A fitted model's guesses for materials that may not exist (not simulated directly):

| compound | functional | remark | ρ [g/cc] |
|---|---|---|---|
| amorphous Si47La35Sr18 oxide | ML-r²SCAN+rVV10 | a learned potential made the glass | 4.42 |
| 73.8BaO-19La2O3-7.1TiO2 glass (mol%) | ML-r²SCAN+rVV10 | a learned potential made the glass | 5.58 |
| amorphous Si53Pt32Zr15 oxide | ML-r²SCAN+rVV10 | a learned potential made the glass | 4.28 |
| amorphous P64Hf36 oxide | ML-r²SCAN+rVV10 | a learned potential made the glass | 4.41 |
| amorphous Ge15Te32Se53 | ML-r²SCAN+rVV10 | a learned potential made the glass | 4.75 |
| amorphous Zn32Sb30Ga23Sn15 oxide | ML-r²SCAN+rVV10 | a learned potential made the glass | 5.89 |
| non-crystalline Ni61Ti28P11 | ML-DFT-r2SCAN | a learned potential made the glass | 7.16 |
| amorphous Ge42S36Se22 | ML-r²SCAN+rVV10 | a learned potential made the glass | 3.77 |
| Si20Se40Te40 glass | ML-r²SCAN+rVV10 | a learned potential made the glass | 4.34 |
| 86.9Al2O3-13.1ZrO2 glass (mol%) | ML-r²SCAN+rVV10 | a learned potential made the glass | 3.38 |
| Ge42Se18Te40 glass | ML-r²SCAN+rVV10 | a learned potential made the glass | 5.20 |
| 37.9Ta2O5-51ZnO-11TeO2 glass (mol%) | ML-r²SCAN+rVV10 | a learned potential made the glass | 7.08 |
| Sc0.58Te0.42O0.684N0.684 glass | ML-r²SCAN+rVV10 | a learned potential made the glass | 4.65 |
| Sb43Ge19Ag38 glass | ML-r²SCAN+rVV10 | a learned potential made the glass | 7.36 |
| amorphous Si59Sr22Na12Y7 oxide | ML-r²SCAN+rVV10 | a learned potential made the glass | 3.14 |
| amorphous Ta67La21Ge12 oxide | ML-r²SCAN+rVV10 | a learned potential made the glass | 7.08 |
| non-crystalline Fe56Ni18W26 | ML-DFT-r2SCAN | a learned potential made the glass | 11.77 |
| amorphous P54Si19La15Ba12 oxynitride with 39% N | ML-r²SCAN+rVV10 | a learned potential made the glass | 3.84 |
| 67SnO2-18SiO2-15ZnO glass (mol%) | ML-r²SCAN+rVV10 | a learned potential made the glass | 5.70 |
| non-crystalline Mo60Ga30La10 | ML-DFT-r2SCAN | a learned potential made the glass | 8.51 |
| 86Al2O3-14P2O5 glass (mol%) | ML-r²SCAN+rVV10 | a learned potential made the glass | 3.02 |
| amorphous Ti69Pb20Nb11 oxide | ML-r²SCAN+rVV10 | a learned potential made the glass | 5.16 |
| Ni62P26N12 glass | ML-DFT-r2SCAN | a learned potential made the glass | 6.75 |
| Ba0.51Si0.49O1.381N0.073 glass | ML-r²SCAN+rVV10 | a learned potential made the glass | 4.33 |
| amorphous Sb13Ti62S25 | ML-r²SCAN+rVV10 | a learned potential made the glass | 4.93 |
| amorphous Zn68Ga21In11 oxide | ML-r²SCAN+rVV10 | a learned potential made the glass | 5.63 |
| Ge14Sn8Te78 glass | ML-r²SCAN+rVV10 | a learned potential made the glass | 5.66 |
| Mg32S45Te23 glass | ML-r²SCAN+rVV10 | a learned potential made the glass | 3.68 |
| amorphous Sn44Al34Ga22 oxide | ML-r²SCAN+rVV10 | a learned potential made the glass | 5.41 |
| 31.6Ga2O3-53.9SnO2-14.5ZrO2 glass (mol%) | ML-r²SCAN+rVV10 | a learned potential made the glass | 5.93 |
| amorphous N5Se45S50 | ML-r²SCAN+rVV10 | a learned potential made the glass | 3.08 |
| amorphous Zr62Sr24Mo14 | ML-DFT-r2SCAN | a learned potential made the glass | 5.35 |